ML estimates for possibly hypothetical materials.

When molybdenum disulfide (0001) (R3m) on top of germanium(110) (Fd$\bar{3}$m) is calculated with ML-r2SCAN+rVV10 with HSE06 band edges, the conduction offset (film less substrate) is 0.0 eV.